Estimated by a model fitted to DFT

- Nb$_2$GaC (0001) on top of HfSiO$_4$ (101): estimated r2SCAN+rVV10 (remark: this method failed a lab check: work of separation) work of separation W$_{sep}$ 1.9 J/m2
- LaPb$_3$ (100) on top of Co$_2$B (101): estimated r2SCAN+rVV10 work of separation W$_{sep}$ 2.6 J/m2
- NiAl (110) on top of Ga (001): estimated r2SCAN+rVV10 work of separation W$_{sep}$ 2 J/m2
- CdCN$_2$ (01$\bar{1}$2) on top of Zn$_2$PN$_3$ (100): estimated r2SCAN+rVV10 work of separation W$_{sep}$ 0.8 J/m2